These calculated values have been blurred a little, so none is exact

Crystal	Symmetry	System	Functional	Remark	Result
w-AlN	-	Y–Be complex ($\mathrm{Y_{Al}}$–$\mathrm{Be_{Al}}$)	approximate hybrid DFT (HSE06)	-	(-1/0) defect level above the top of the valence band 1.41 eV
HfO2	Pca21	F on O's site next to Si on Hf's site	approximate hybrid DFT (HSE06)	some electrons of F_O–Si_Hf(-3) may be the host's own; some electrons of F_O–Si_Hf(-5) may be the host's own; F_O–Si_Hf(-5) may not be converged; the host may rearrange around F_O–Si_Hf(-5)	(-5/-3) defect level above the top of the valence band 5.25 eV